According to ML-r²SCAN, Sc8RuSi7O28 (Cm) (temperature: 300) has a directionally averaged lattice thermal conductivity κ_l at 300 K for a monoisotopic composition (Peierls–Boltzmann equation, r2SCAN) of 5.2 W/mK.

According to ML-r2SCAN on a learned potential's paths, vacancy-mediated Mo self-diffusion in Gd7YMo12O48 (Cm) (ion charge: 2, path: the easiest) has a migration energy of 2.16 eV.

At the ML-r2SCAN+rVV10 level, amorphous Si80Ca8Zr7B5 oxide (remark: a learned potential made the glass) shows an elastic modulus of 63 GPa.

At the ML-HSE06, on the structure from r2SCAN+U level, manganese orthostannate (Mn2SnO4) (Pnma) shows a high-frequency dielectric constant ε_∞ of 3.99.

According to ML-r2SCAN+rVV10 with HSE06 band edges, rhombohedral GeTe (11-20)/tetragonal Sr2TiO4 (001) has a hole barrier from GeTe into Sr2TiO4 of 2.47 eV.

At the ML-r²SCAN level, magnesium orthogermanate (Mg2GeO4) (R3) shows a high-frequency dielectric constant ε_∞ (r2SCAN) of 2.72.

According to ML-r²SCAN, ZrTiCo5 (C2/c) has a formation energy from the elements of -0.16 eV per atom.

At the ML-r²SCAN level, Sr2SmSbO6 (R-3) (remark: without LO-TO splitting) shows a highest phonon wavenumber at q = 0 (without LO–TO splitting) of 746 cm^-1.

According to ML-HSE06, Sc2HfTiN4 (P2/m) has an estimated VBM–CBM gap of 0.00 eV.

According to ML-r²SCAN, a-(SiO2)0.634(MgO)0.226(K2O)0.075(ZnO)0.065 (remark: a learned potential made the glass) has a static relative permittivity of 6.03.

According to ML-r2SCAN with hybrid band edges, amorphous Hf2La2O7 on 3C-SiC (remark: a learned potential made the glass; this method failed a lab check) has a conduction-edge offset (Hf2La2O7 relative to 3C-SiC) of 2.88 eV.

At the ML-HSE06 level, CsAs (C2/m) shows an estimated VBM–CBM gap of 0.92 eV.

At the ML-r²SCAN level, SrTiN2 (P4/nmm) shows a static dielectric constant ε_0 of 25.4.

According to ML-r²SCAN, LaZrIr2Al (I-4m2) has a formation energy from the elements of -0.92 eV per atom.

At the ML-r²SCAN level, the (11-20) facet of MoWN (P3m1) shows a vacuum work function of 4.48 eV.

According to ML-r2SCAN+rVV10, a-(SrO)0.758(La2O3)0.242 (remark: a learned potential made the glass) has an energy of formation ΔE_f of -3.18 eV per atom.

At the ML-r²SCAN level, YIn3 on CdTe(110) shows an interfacial energy γ of 0.02 J m⁻².

At the ML-r2SCAN with HSE06 band edges level, C at the O position in K2CdO2 (Pbcn) (in the growth that favours it most) (remark: further charges may be stable) shows a defect formation energy at mid-gap of 5.39 eV.

At the ML-r²SCAN level, the (001) facet of Hf3VRu2 (P4/mmm) shows a vacuum work function of 3.60 eV.

At the ML-r²SCAN level, amorphous Bi33Sn27Mg22Zn18 oxide (remark: a learned potential made the glass) shows a static relative permittivity of 17.9.

At the ML-r2SCAN+rVV10 with HSE06 band edges level, Fm-3m NdS(100) on Pm-3m BaSnO3(100), fit 3 (remark: this method failed a lab check; 4f levels left out) shows a barrier height Φ_Bn of -0.89 eV.

At the ML-HSE06 level, interstitial O in MoScO4 (Cmmm) (remark: further charges may be stable) shows an ε(0/1+) − E_v of 0.69 eV.

According to ML-r2SCAN with hybrid band edges, ML MoSe2 with an Al0.5Ti0.5O1.5N0.17 overlayer (remark: a learned potential made the glass; this method failed a lab check) has a conduction-edge offset (Al0.5Ti0.5O1.5N0.17 relative to MoSe2) of 0.52 eV.

At the ML-r2SCAN+rVV10 level, AgMg2InTe4 (Ibam) shows an effective hole mass of 0.78 m0.

At the ML-r2SCAN+rVV10 level, a cubic InAs (100)/cubic Si (111) junction (remark: this method failed a lab check) shows a work of separation (WoS) of 2.05 J m⁻².

At the ML-r2SCAN+rVV10 with HSE06 band edges level, cubic PbTiO3 (100)/tetragonal Bi2OS2 (001), coincidence cell 2 shows a hole barrier from PbTiO3 into Bi2OS2 of -0.73 eV.

According to ML-r2SCAN+D3, a-Ga15As19Te40S26 (at.%) (remark: a learned potential made the glass) has a per-atom formation energy of -0.16 eV per atom.

According to ML-r2SCAN+rVV10, P21/c SrBiO3(011) on C2/m Al2O3(100) (remark: this method failed a lab check) has a work of separation (WoS) of 0.85 J m⁻².

At the ML-HSE06 level, LaCuSeTe (P4/nmm) shows a high-frequency dielectric constant ε_∞ of 9.1.

According to ML-RPBE, the (010) facet of La2CuPtO6 (P2_1/c) has a CO adsorption energy (RPBE) of -1.11 eV.

At the ML-r²SCAN level, the (001) facet of CaSn (Pnma) shows a vacuum work function of 3.34 eV.

According to an ML model of a dielectric-dependent hybrid+SOC, β-Al0.25In0.5Ga1.25O3/β-Ga2O3 on β-Ga2O3(001) (remark: this method failed a lab check) has a hole barrier from β-Al0.25In0.5Ga1.25O3 into β-Ga2O3 of 0.18 eV.